Estimates, from a fitted model

# ML-estimated direct gap [eV]; ML-estimated atomic volume [Å³/atom]; ML-estimated energy gap [electron volts]
Al1.96Sn0.04O3 | 7.12, 8.8, 7.59
Cd0.1Mg0.9Se | 3.29, 22, 3.74
AuIS | 1.82, 29, 1.76
YSeO | 2.12, 18.6, 1.69
AgNbSrSe3 | 1.12, 24, 0.95
Mg3YSF7 | 6.64, 13.0, 6.02
La1.06In0.94S3 | 2.20, 23, 1.59
Mg0.25Cd2.75P2 | 0.95, 23, 0.89